* film of silica (101) (P41212) on magnesium stannide (111): ML-r2SCAN+rVV10 (remark: this method failed a lab check) W_sep 1.8 J m-2